Output of a DFT surrogate:

[ML-r²SCAN] Ni2SnB2 (Pm): Poisson's ratio σ = 0.313